Approximate values from a learned model for materials that may not exist:

We ran ML-HSE on triclinic La2MnO5 (P-1) and found that its electronic polarisability is 15.6 Å³ per formula unit.
We ran ML-r2SCAN+rVV10 shifted to the HSE06 gap on triclinic Cs2TiTe2S (P-1) and found that its refractive index at 589 nm is 2.62.
When H(i) in monoclinic KSb (P2_1/c) (in the growth regime where the defect forms most readily) is calculated with ML-r2SCAN+rVV10 with HSE06 band edges (remark: further charges may be stable), the formation energy with Fermi level at valence band top (charge 0) is 1.62 eV.
When orthorhombic Nd2TeO6 (P2_12_12_1) is calculated with ML-r²SCAN, the elastic constant (C44) is 59.0 GPa.